Estimates, from a fitted model

# ML-estimated electron effective mass [m₀]; ML-estimated band gap energy [electron-volts]; ML-estimated volume per atom [Å³/atom]; ML-estimated thermal conductivity [W/(m K)]; ML-estimated highest phonon frequency [cm⁻¹]
K₃InBr₆, 0.54 3.5 34.3 0.64 212
Cd₁.₄₅In₁.₁Zr₀.₀₄₅Hf₀.₄₀₅O₄, 0.236 3.2 12.94 2.84 666
ZrSe₂Br₁₂, 1.70 2.5 33.6 0.56 299
Sr0.92Ba0.08La2Cu2O6, 1.27 1.7 13.42 2.83 602
KCdP, 0.113 1.1 26.1 3.48 254
MgSbS, 0.472 1.3 23.9 2.39 323
CuP, 0.392 1.1 15.09 18.0 413
CeInSi3N6, 4.65 3.1 11.95 7.4 1038